Machine-learning estimates, not calculations

Crystal & Space group & Case & Method & Result \\
\hline
4H-SiC & - & iodine replacing a silicon atom paired with a manganese atom at an interstitial site & ML-HSE06 & binding energy of the +4 complex -1.19 eV \\
α-Al2O3 & - & first-neighbour pair formed by substitutional As on the Al site and Y substituting for Al & ML-HSE06 & binding energy (positive if they attract) (As_Al(0) + Y_Al(0) → As_Al–Y_Al(0)) 0.22 eV \\
monoclinic HfO2 & P21/c & extra O atom between lattice sites immediately neighbouring a single In atom replacing Hf & ML-estimated HSE06 & energy gain upon In_Hf(0) + O_i(+2) → In_Hf–O_i(+2) 0.7 eV \\
monoclinic ZrO2 & P21/c & Na substituting for Zr paired with Sr at a Zr site & ML-predicted HSE06 & binding energy (positive if they attract) (between neutral defects) 1.85 eV \\